Estimated by a model fitted to DFT

| Formula | Functional | Work of separation [J/m2] |
|---|---|---|
| hexagonal NbN(101̄0)/CaTi₂O₄(010) | surrogate r2SCAN+rVV10 | 2.36 |